formula, symmetry, method, estimated band gap [eV]
ScCr3Sn6Mo2, "Pmn2_1, No. 31", ML-r2SCAN, 0.0